Surrogate-model predictions for possibly hypothetical materials (not calculations):

amorphous Al$_{0.67}$La$_{0.33}$O$_{0.488}$N$_{0.674}$ was studied in ML-r²SCAN+rVV10 (remark: a learned potential made the glass), where its mass density ρ$_{m}$ equals 4.53 g/cm3.
amorphous Ge28Ti14Te58 was studied in ML-r²SCAN+rVV10 (remark: a learned potential made the glass), where its mass density ρ$_{m}$ equals 5.29 g/cm3.
amorphous Ta90Sc10 oxynitride with 7% N was studied in ML-r²SCAN+rVV10 (remark: a learned potential made the glass), where its mass density ρ$_{m}$ equals 7.56 g/cm3.
Within ML-r²SCAN, amorphous Cu$_{53}$Li$_{35}$Au$_{12}$ (remark: a learned potential made the glass) is found to have a mass density ρ$_{m}$ of 7.27 g/cm3.